Surrogate-model predictions for known or invented materials (not calculations).

LaSc0.75Al0.25O3/LaY0.5Al0.5O3 interface, pseudomorphic on PbZrO3(001)
functional: an ML model of a dielectric-dependent hybrid with spin–orbit coupling
remark: this method failed a lab check
hole barrier from the first layer into the second: 0.04 eV

CuRu3Pt2N3 [P-3m1]
functional: ML-DFT-HSE06
estimated band gap: 0.00 eV

Al3In8Ga4 [R-3m]
functional: ML-DFT-r2SCAN
resistivity at 300 K: 21.6 μΩ cm

Hf2O12SeV2 [Cc, #9]
functional: ML-DFT-r2SCAN
formation energy: -2.54 eV/atom